Surrogate-model predictions for materials that may not exist (not first-principles results).

Sc2Mn3Nb6V12As2 (P-4m2, #115) by ML-DFT (r2SCAN) → interband contribution to ε2 at 2 eV 26.6